Compound	Symmetry	Method	Resistivity ρ at 300 K [μΩ·cm]
Ga2Mg7O6 (gallium magnesium oxide)	#12	ML-r2SCAN	27.3
Ni2VS4	C2/m	ML-PBEsol	84
Ba3Ca4	I4/mmm	ML-r2SCAN	60
TiVInC (titanium vanadium indium carbide)	#187	ML-r2SCAN	31.5
BaLaMn2O6 (barium lanthanum manganese oxide)	#123	ML-PBEsol	23.5
Sr2Pt6SiP	#166	ML-PBEsol + spin-orbit coupling	45.6
Nb2N (niobium nitride)	#162	ML-r2SCAN	32.8
BaN (barium nitride)	#87	ML-r2SCAN	104